Estimates, from a fitted model

# ML-estimated thermal conductivity [W/(m K)]; ML-estimated bulk modulus K [GPa]; ML-estimated Debye temperature [K]
Nd$_4$Si$_3$O$_{12}$ | 1.9 130 457
Ca3GaSb3 | 1.5 41 246
Al$_{0.84}$Tm$_{0.16}$N | 5.2 180 696
CeLiO$_2$ | 3.1 100 423
Ba$_{0.4}$Sr$_{0.6}$SnO$_3$ | 3.7 170 521
CdAsS3 | 1.1 33 219
TlCoS$_2$ | 2.4 52 213
KInTe$_3$O$_8$ (space group P$\bar{1}$) | 1.4 34 241
Hf$_2$Ni$_{12}$P$_7$ | 2.8 200 410
Mn$_2$As$_4$O$_{13}$ | 7.1 140 530
RbPrCdTe$_3$ | 0.72 20 142
Nd$_3$Te | 8 47 183
Mg2In2Te5 | 1.5 28 168
Sr$_3$La$_2$O$_6$ | 1.6 90 362
Si0.78Cu0.22S2 (space group P-3m1) | 3.4 24 274
K$_3$FeCu$_3$Cl$_{11}$ | 1.0 19 187